Estimates, from a fitted model

For each compound: ML-estimated high-frequency dielectric constant; ML-estimated bulk modulus B [GPa]; ML-estimated thermal conductivity [W m⁻¹ K⁻¹]; ML-estimated melting point T_m [K]; ML-estimated band gap [eV]
SrSmHoO4: 4.0, 120, 1.8, 2358, 5.21
Al0.64In0.1287F0.0013Ga0.23N: 4.5, 190, 13, 2186, 4.19
Ag2MgO4Pt: 6.5, 130, 4.4, 1465, 1.89
Fe0.8Cu0.2Cr2Se4: 14, 65, 2.2, 1295, 0.60
Ba2NbInSiO8: 3.6, 100, 1.3, 1816, 3.85
Bi0.1La0.9VO4: 4.3, 110, 2.8, 1693, 3.16
Fe2Ru3O8: 10, 240, 9, 1561, 0.81
Pb0.6SeSn0.4 (#225): 27, 51, 1.6, 1228, 0.07
BiAsOSe2: 19, 52, 1.0, 850, 0.86
O0.1S0.9: 4.6, 10, 1.7, 350, 2.67
dysprosium manganese cobalt oxide Dy2MnCoO6: 5.3, 180, 2.5, 1873, 1.44
LiPGeO5: 2.9, 100, 4.3, 1288, 6.61
RbMg2InSe4: 4.5, 28, 1.3, 1228, 2.64
aluminum indium antimonide Al3InSb4: 11, 54, 9, 1088, 1.45
aluminum lead fluoride AlPb2F7 (#14): 2.8, 53, 1.1, 946, 5.55
AlPO3.8Se0.2: 2.3, 33, 2.9, 1204, 6.62
SN2: 3.4, 9, 6.7, 283, 4.19
NiAs2H2O7: 3.1, 66, 3.4, 996, 3.95
barium terbium gallium oxide BaTb2Ga2O7: 3.8, 140, 2.6, 1944, 4.52
cobalt silver oxide CoAg2O2 (#60): 6.8, 120, 11, 1238, 0.97
K3Al2F9: 1.9, 40, 3.3, 993, 10.83
Sc0.3In0.7N: 6.3, 140, 13, 1817, 2.09
ZrS4Au3: 9, 51, 1.7, 1229, 1.38
copper platinum chloride Cu0.99Pt0.01Cl2: 4.2, 16, 2.1, 610, 2.26